Surrogate-model predictions

crystal, space group, system, method, result
cubic GaSb, -, nearest-neighbor pair of substitutional selenium on the antimony sublattice and a Lu_Ga substitution, estimated HSE06, equilibrium binding energy at the valence band's top 0.36 eV
baddeleyite-type HfO2, -, interstitial H next to interstitial Mn, ML-estimated HSE06, binding energy in the neutral charge state 2.13 eV
"Hf0.5Zr0.5O2 in hafnia's polar orthorhombic form, with Hf and Zr in alternate (001) planes", -, Be_Zr-Cu_Zr complex, ML-predicted HSE06, association energy for Be_Zr(0) + Cu_Zr(0) → Be_Zr–Cu_Zr(0) 1.58 eV
silicon, -, P occupying one Si site with the Be interstitial as its nearest neighbour, surrogate HSE06, "energy lowering upon pairing, P_Si(+1) + Be_i(0) → P_Si–Be_i(+1) 0.28 eV"
α-Al2O3, -, complex of Mg replacing an Al atom and a Si atom occupying an O site, surrogate HSE06, pair binding energy (Mg_Al(-1) + Si_O(-1) → Mg_Al–Si_O(-2)) -0.5 eV
"SiGe, ordered as zinc blende (the real alloy is random)", -, S substituting for Si and the F_i defect on neighbouring sites, estimated HSE06, reaction energy gain for S_Si(+2) + F_i(-1) → S_Si–F_i(+1) 0.98 eV
bixbyite In2O3, Ia-3, Hf on the In site next to a V_O vacancy, ML-predicted HSE06, binding energy (positive if they attract) (Fermi level at the conduction band's bottom) -0.56 eV
β-Ga2O3, C2/m, complex of Sc replacing a Ga atom and a Zn atom occupying a Ga site, ML-predicted HSE06, binding energy with pair and constituents neutral 0.06 eV
rock-salt MgO, -, La-on-Mg substitution immediately neighbouring the Zn_Mg substitutional defect, surrogate HSE06, binding energy (attraction positive) for La_Mg(+1) + Zn_Mg(-1) + e⁻ → La_Mg–Zn_Mg(-1) 0.73 eV
InGaZnO4, P2/m, "Y on Ga's site next to interstitial O, an ordered alloy", ML-estimated HSE06, binding energy for Y_Ga(+1) + O_i(+1) → Y_Ga–O_i(+2) 0.53 eV
zinc-blende GaAs, -, As_Ga substitutional defect immediately neighbouring the Sc-on-Ga substitution, ML-predicted HSE06, complex binding energy for total charge +2 0.04 eV
beta-Si3N4, P63/m, C on Si's site next to Sb on Si's site, ML-estimated HSE06, neutral-state association energy 1.4 eV
4H-SiC, -, Hf_C-Sc_Si pair, ML-estimated HSE06, defect-pair binding energy for Hf_C(0) + Sc_Si(-1) → Hf_C–Sc_Si(-1) 0.25 eV
zinc-blende AlAs, F-43m, Ti on Al's site next to W on Al's site, estimated HSE06, binding energy of the complex formed via Ti_Al(0) + W_Al(+1) → Ti_Al–W_Al(+1) 0.22 eV
diamond (C), -, Bi at a site normally held by C and Bi occupying one C site on neighbouring sites, ML-estimated HSE06, binding energy (positive if they attract) (between neutral defects) 1.86 eV
alpha-quartz SiO2, P3221, C occupying one Si site and substitutional As on the O site on neighbouring sites, ML-predicted HSE06, complex binding energy for total charge +3 3.53 eV
bulk hexagonal BN, -, one S atom in place of a host N atom adjacent to the P-on-N substitution, ML-HSE06, binding energy (positive if they attract) (Fermi level at the conduction band's bottom) 1.32 eV
wurtzite ZnO, P63mc, Sb on Zn's site next to Si on Zn's site, ML-estimated HSE06, binding energy with the Fermi level at the conduction band's bottom -0.1 eV
ZrSiO4, I41/amd, single Cu atom replacing Zr adjacent to substitutional Li on the Si site, ML-HSE06, E_B (neutral) 2.02 eV
zinc-blende GaP, -, substitutional N on the P site in the first coordination shell of substitutional Be on the Ga site, estimated HSE06, binding energy (attraction positive) for Be_Ga(-1) + N_P(0) → Be_Ga–N_P(-1) 0.06 eV
wurtzite AlN, -, indium atom occupying an aluminum lattice site next to an interstitial vanadium atom, ML-hybrid DFT (HSE06), binding energy (positive if they attract) (Fermi level at the valence band's top) 0.05 eV
wurtzite GaN, -, nearest-neighbour pair of a single Be interstitial and the Ga interstitial, ML-estimated HSE06, "energy lowering upon pairing, Be_i(+2) + Ga_i(+3) → Be_i–Ga_i(+5) -2.05 eV"
monoclinic ZrO2, -, complex of Be at an interstitial site and Y substituting for Zr at nearest-neighbour separation, ML-HSE06, neutral complex dissociation energy 3.82 eV
wurtzite BeO, P63mc, "substitutional Si on the Be sublattice paired with an extra, interstitial F atom", ML-HSE06, binding energy with pair and constituents neutral 5.09 eV